Estimated by a model fitted to DFT

formula  functional  remark  result
W5Si3 (100)/ZrSi (001)  ML-r2SCAN+rVV10  -  interface separation energy 2.49 J/m^2
CaCl2 (010)/GaSb (110)  ML-r2SCAN+rVV10  -  interface separation energy 0.67 J/m^2
Ru (0001)/TmN (100)  ML-r2SCAN+rVV10  this method failed a lab check: work of separation  interface separation energy 2.51 J/m^2
I4/mcm Mo5Si3(100) on R-3m PdCoO2(0001)  ML-r2SCAN+rVV10  -  interface separation energy 5.29 J/m^2
MgB2 (10-10)/ZrGeO4 (112)  ML-r2SCAN+rVV10  this method failed a lab check: work of separation  interface separation energy 2.79 J/m^2
V3Si (111)/hexagonal C (0001)  ML-r2SCAN+rVV10  -  interface separation energy 1.41 J/m^2
BaNbO3 (100)/TiAl (001)  ML-r2SCAN+rVV10  -  interface separation energy 4.06 J/m^2
Ce(111) on Ta2Si(112) (CuAl2 structure)  ML-r2SCAN+rVV10  this method has passed no lab check, and failed one on pairs that react  work of interfacial separation per unit area 3.34 J/m^2
Pt (111)/HoTl (100)  ML-r2SCAN+rVV10  -  interface separation energy 4.92 J/m^2
Sr (001) coating on MgTiO3 (0001)  ML-r2SCAN+rVV10  this method failed a lab check: a work of adhesion's change between two substrates  work of interfacial separation per unit area 1.41 J/m^2
Cmcm ScGe2(010) on I4/m Nb5Se4(110)  ML-r2SCAN+rVV10  -  interface separation energy 1.47 J/m^2
Au (111)/HfC (100)  ML-r2SCAN+rVV10  -  interface separation energy 1.8 J/m^2